Task: estimate the ML-r2SCAN result for the (112) facet of Al2F5 (C2/m).
Answer: surface energy per unit area 0.54 J/m²

Q: What does an ML model of a learned potential give for a-As0.43Se0.29Si0.17Te0.11?
A: The mass density is 3.98 g/cm3.

Q: What does ML-RPBE give for the (100) facet of NbPd10Pt10Au3 (Imm2)?
A: The ΔE_CO* (RPBE) is -1.45 eV.

Q: What does ML-HSE06 give for ThMo6Se3S5 (R3)?
A: The estimated E_gap is 1.49 eV.

Q: What does ML-r2SCAN+rVV10 with HSE06 band edges give for Fm-3m TaC(100) on I-42m Cu2CdGeTe4(001) (remark: this method failed a lab check)?
A: The ΦBn is 0.06 eV.

Task: estimate the ML-r2SCAN result for Ca2PdGa3 (Cm).
Answer: estimated E_gap 0.00 eV

Q: What does an ML model of a dielectric-dependent hybrid + SOC give for the junction between β-Al0.5In0.5GaO3 and β-AlIn0.25Ga0.75O3, coherently strained to (001)-oriented β-Ga2O3 (remark: this method failed a lab check)?
A: The conduction band discontinuity ΔEc (positive if higher in the second layer) is 0.58 eV.

Q: What does ML-r2SCANh give for ordered Zr7Zn8Sn0.5Ge0.5N16 (P1)?
A: The ΔHf is -0.99 eV/atom.

Q: What does ML-r2SCAN give for KTcO3 (P-1)?
A: The ΔHf is -1.78 eV/atom.

Task: estimate the ML-r2SCAN result for LuCuO3 (Pnma) (remark: without LO-TO splitting).
Answer: highest optical phonon frequency at Γ 649 cm-1

Task: estimate the ML-r2SCAN result for calcium in copper at 500 K.
Answer: intergranular segregation free energy -1.39 eV

Q: What does ML-r2SCAN give for Ag3Hf on amorphous ZrO2 with 2 O/nm² between them (remark: a learned potential made the glass)?
A: The unrelaxed work of separation is 2.99 J/m².

Task: estimate the ML-r2SCAN result for largely disordered Zn3Ir/Al2O3 (remark: a learned potential made the glass).
Answer: unrelaxed work of separation 1.42 J/m²

Q: What does ML-HSE06 give for Ho3NbO7 (Pc) (remark: 4f levels left out)?
A: The estimated E_gap is 4.58 eV.

Q: What does ML-r2SCAN give for GeNb2O6 (P21/c)?
A: The effective mass of holes is 2.58 m_0.

Q: What does ML-r2SCAN give for Li4Hg3(PO4)3Br (P-43n)?
A: The me* is 0.55 m_0.

Q: What does an ML model of a calculation of effective masses (r2SCAN on HSE06's structure, without spin-orbit coupling) give for ZnHfN2 (P3m1)?
A: The mean hole effective mass mh* is 0.65 m_0.

Q: What does ML-RPBE give for the (11-23) facet of Sc2Se3 (scandium sesquiselenide) (R-3)?
A: The hydrogen adsorption energy calculated with the RPBE functional is 0.85 eV.

Task: estimate the ML-r2SCAN result for KTaO(OH)4 (P-1).
Answer: estimated E_gap 5.02 eV

Task: estimate the ML-r2SCAN+rVV10, averaged at 300 K result for C15H17NO3 (P21).
Answer: mean hole effective mass mh* 10.9 m_0

Task: estimate the ML-r2SCAN+D3 result for amorphous As24Si22S54 (remark: a learned potential made the glass).
Answer: estimated band gap excluding tail states 2.40 eV

Task: estimate the ML-r2SCAN result for CeClIn2 (Cmcm).
Answer: shear modulus μ 19.5 GPa

Task: estimate the ML-r2SCAN+rVV10 with HSE06 band edges result for the Pd(100)–ML WSSe (Se side down) interface (remark: this method failed a lab check).
Answer: ΦBn 1.25 eV

Task: estimate the ML-TASK result for Ba2CaSn6N6 (R-3).
Answer: estimated E_gap 1.87 eV